Learned estimates of DFT results for possibly hypothetical materials (not first-principles results).

[ML-DFT-r2SCAN] V3Mn2Ni [P4/mmm]: reflectance (dip in reflectance) = 50.2 %
[ML-DFT-r2SCAN] VFe6Os [P4/mmm]: reflectance (dip in reflectance) = 53.1 %
[ML-DFT-r2SCAN] P4 Sc4 Ta1 [I4/m]: reflectance (dip in reflectance) = 37.2 %
[ML-DFT-r2SCAN] GaMn6 [Fm-3m]: reflectance (dip in reflectance) = 40.3 %
[ML-DFT-r2SCAN] As2 Cd1 Cu3 Sb6 Sr2 [I4/mmm]: reflectance (dip in reflectance) = 44.2 %
[ML-DFT-r2SCAN] Ti6Ru7Be [R-3]: reflectance (dip in reflectance) = 54.6 %
[ML-DFT-r2SCAN] Ag6 Ca1 F1 O11 [Fmm2]: reflectance (dip in reflectance) = 28.4 %
[ML-r2SCAN+rVV10] As1 Sb1 Sn2 Sr2 [P4mm]: reflectance (dip in reflectance) = 33.7 %
[ML-DFT-r2SCAN] TaNi4Zn [F-43m]: reflectance (dip in reflectance) = 50.8 %
[ML-DFT-r2SCAN] La2 N1 Ta1 Zn1 [P2_1/m]: reflectance (dip in reflectance) = 47.4 %
[ML-DFT-r2SCAN] Mg6 N1 Sn2 [Fm-3m]: reflectance (dip in reflectance) = 51.3 %
[ML-DFT-r2SCAN] As1 Mg2 Si6 [I4/mcm]: reflectance (dip in reflectance) = 35.7 %